{"compound": "orthorhombic La3ReSn3Sb3P", "space_group": "Cmcm, no. 63", "method": "ML-DFT-r2SCAN", "room-temperature resistivity [μΩ-cm]": 62}